W3Ti on amorphous Al2O3 with 4.5 O/nm² between them by ML-r2SCAN (remark: a learned potential made the glass; this method failed a lab check) → effective gate work function φm,eff 4.26 eV
Y3Ir/amorphous Al2O3 interface by ML-r2SCAN (remark: a learned potential made the glass; this method failed a lab check) → effective gate work function φm,eff 3.37 eV